Machine-learning estimates for materials that may not exist (not first-principles results).

Crystal	Functional	Remark	Static dielectric constant
Pb-Se-As glass (40 at.% Se and 5 at.% As, balance Pb)	ML-r2SCAN	a learned potential made the glass	29
amorphous Si62Al23Ir15 oxide	ML-r2SCAN	a learned potential made the glass	5.2
zinc tin zirconium oxide glass (Zn₀.₅₅Sn₀.₃₅Zr₀.₁O₁.₄₅)	ML-r2SCAN	a learned potential made the glass	15
amorphous B61La33C6 oxide	ML-r2SCAN	a learned potential made the glass	11
Ge-Te-As glass (32 at.% Te and 19 at.% As, balance Ge)	ML-r2SCAN	a learned potential made the glass	27
silicon aluminum zinc titanium oxide glass (Si₀.₃₆Al₀.₂₃Zn₀.₂₃Ti₀.₁₈O₁.₆₅₅)	ML-r2SCAN	a learned potential made the glass	9
Sb-Se-Te glass (25 at.% Se and 24 at.% Te, balance Sb)	ML-r2SCAN	a learned potential made the glass	41
zinc aluminum tellurium oxide glass (Zn₀.₅₇Al₀.₃₅Te₀.₀₈O₁.₂₅₅)	ML-r2SCAN	a learned potential made the glass	11
(Si₀.₆₉Ti₀.₃₁)O₂ glass	ML-r2SCAN	a learned potential made the glass	6.2
tungsten silicon tantalum oxide glass (W₀.₅Si₀.₃Ta₀.₂O₂.₆)	ML-r2SCAN	a learned potential made the glass	9
tantalum tellurium oxide glass (Ta₀.₆₈Te₀.₃₂O₂.₃₄)	ML-r2SCAN	a learned potential made the glass	20
yttrium zirconium oxide glass (Y₀.₆₅Zr₀.₃₅O₁.₆₇₅)	ML-r2SCAN	a learned potential made the glass	20